Calculated results with some random noise added

Formula & Space group & System & Method & Remark & Result \\
\hline
monoclinic hafnium(IV) oxide & P21/c & nearest-neighbor F_{O}–Nb_{Hf} pair & approximate HSE06 hybrid DFT & some electrons of F_O–Nb_Hf(-3) may be the host's own & transition level above valence band (0/-3) 5.41 eV \\
4H-carborundum & - & nearest-neighbor As_{Si}–N_{i} pair & approximate HSE06 hybrid DFT & N_i can rearrange into a lower defect & binding energy (positive if they attract) (As_Si(+1) + N_i(-1) → As_Si–N_i(0)) 0.53 eV \\